Estimated by a model fitted to DFT

Compound & Space group & System & Functional & Remark & Result \\
\hline
Ga2O3 & C2/m & W migration by the interstitial mechanism, β-phase, charge +3 & ML-estimated r2SCAN & - & diffusion barrier 1.36 eV \\
4H-SiC & - & nearest-neighbour configuration of a single Cl atom replacing C and a single Sb atom replacing C & ML-predicted HSE06 & shallow levels aren't counted & position of the +2/+1 level above the VBM 2.26 eV \\
zinc-blende InP & - & P at a site normally held by In adjacent to one Li atom in an interstitial position & ML-estimated HSE06 & - & binding energy for all-neutral constituents 0.46 eV \\
monoclinic HfO2 & - & nearest-neighbour pair of an extra N atom between lattice sites and an empty Hf lattice site & ML-estimated HSE06 & - & binding energy in the neutral charge state 4.99 eV \\
sinoite (Si2N2O) & - & O_N-S_O complex & ML-HSE06 & - & binding energy (Fermi level at mid-gap) 0.24 eV \\
bulk 2H-MoS2 & - & F on the S site paired with substitutional Zn on the Mo sublattice & ML-HSE06 & shallow levels aren't counted & thermodynamic -1/-2 level above the valence band 0.76 eV \\
wurtzite ZnO & - & interstitial Al atom in the +1 charge state & ML-predicted r2SCAN & - & rate-limiting migration barrier 1.14 eV \\
rock-salt MgO & - & Sb-on-Mg substitution paired with a single S atom replacing O at nearest-neighbour distance & ML-HSE06 & - & complex binding energy with E_F at the conduction band's bottom 0.68 eV \\